Surrogate-model predictions

estimated r2SCAN+rVV10 gives Fm-3m AcH2(111) on R-3m Sb2Te2Se(0001) (remark: this method failed a lab check: work of separation) an interfacial work of separation of 1.12 J/m^2.